According to ML-r2SCAN with HSE06 band edges, YH2 on Si(001), with segregated Al (remark: this method failed a lab check) has a Schottky barrier Φ_n of 0.2 eV.